About these data: all values are estimated by a machine-learned model of the named method and are neither calculated nor measured. Some random noise has been added.

The predicted interfacial work of separation (both surfaces relaxed, impurity retained by the one that binds it more strongly) for an interface holding B at 11.8 atoms per nm² between Ti(0001) and AlF3(01-12) (rhombohedral trifluoride type) (remark: this method failed a lab check: a work of adhesion's change between two substrates), using estimated r2SCAN+rVV10, is 1.1 J m⁻².
The estimated r²SCAN prediction for the interface segregation energy of the S-on-Si substitution located at the SiGe3(001)/amorphous SiO2 boundary (remark: an idealized interface; a learned potential made the glass) is -1.43 eV.
The estimated HSE06 number for the Eb (positive means attraction) for neutral defects of the Pd-Pt pair (Pd_i–Pt_Si) in zincblende SiGe (F-43m, no. 216, an ordered alloy) is about 1.7 eV.
According to estimated HSE06, the pair binding energy (positive = bound) for neutral defects for P on Ge's site next to interstitial Ta in alpha-quartz GeO2 (P3121) equals 0.4 eV.
Based on estimated r²SCAN, the interfacial work of separation (both surfaces relaxed, impurity retained by the one that binds it more strongly) for Ir(001) bonded to YVO4(100) (zircon type) with 10.1 atoms/nm² of Cl in between (remark: not checked against measurements) is estimated at 0.08 J m⁻².
Within the estimated r²SCAN approximation, the interfacial segregation energy (energy at the preferred interface site, taking the semiconductor interior as zero) for an interstitial Ag atom where Sc2Pt meets Si(111) (remark: an idealized interface) takes the value about -1.05 eV.
Note that the estimated r2SCAN+rVV10 work of adhesion (energy per area to part the interface into relaxed surfaces, leaving the impurity where the energy is lower) for Ru(0001)/ZrC(110) (rock salt type) with H at a dose of 4.8e14 cm^-2 between film and substrate (remark: this method has passed no lab check, and failed one on pairs that react) is 3.6 J m⁻².
We consider a vacancy whose nearest neighbours include one B in α-germanium with the N interstitial attached, for which the estimated HSE06 incremental binding energy (separate cluster and interstitial minus the combined complex, all neutral) is 3.35 eV.
Estimated HSE06 | Al at the Sc position adjacent to P at the O position in C-type Sc2O3 | binding energy (> 0 is attractive) for neutral pair from neutral constituents | 0.80 eV
